Estimates for ideal, clean interfaces

Formula, Theory, Remark, Work of separation W_sep [J/m^2]
Cmcm CaAg(001) on Fd-3m Ge(110), estimated r²SCAN+rVV10, this method failed a lab check: work of separation, 1.98
trigonal MgCl2(0001) with a hexagonal GaN(10-10) overlayer, estimated r²SCAN+rVV10, -, 0.28
I-42d CuInS2(101) on Fm-3m CeO2(111), estimated r²SCAN+rVV10, -, 0.72
tetragonal Fe2B(101) with a tetragonal Ta2Si(211) overlayer, estimated r²SCAN+rVV10, -, 4.34
Fm-3m Ir(110) on P21/m PbTi3O7(101), estimated r²SCAN+rVV10, this method failed a lab check: work of separation, 1.28
cubic Na2S(111) with a hexagonal Pt2Si3(0001) overlayer, estimated r²SCAN+rVV10, this method failed a lab check: work of separation, 0.7
trigonal TiS2(0001) with a cubic BaZrO3(100) overlayer, estimated r²SCAN+rVV10, -, 0.61
orthorhombic MoO3(100) with an orthorhombic ZrSi(010) overlayer, estimated r²SCAN+rVV10, this method failed a lab check: work of separation, 1.41